ML-DFT-r2SCAN predicts that ZrNb3Ga2B2 in P3m1 has a plasma energy ħω_p of 3.32 eV.
ML-DFT-r2SCAN predicts that the (101) PdCuInScHoCa surface in P1 has an electron work function of 3.02 eV.
ML-DFT-r2SCAN predicts that the (0001) SnZnNi4Ta2 surface in R-3m has an electron work function of 4.79 eV.
ML-r²SCAN+rVV10 with HSE06 band edges gives the monolayer arsenene/Zr (0001) interface (remark: this method failed a lab check) an Ec − EF at the interface of 1.12 eV.